Machine-learning estimates, not calculations

zinc-blende InP (F-43m), nearest-neighbor pair of La in place of one In atom and Fe at an In site | surrogate HSE06 (remark: shallow levels aren't counted) | 0/-1 transition level relative to the CBM (downward) 0.61 eV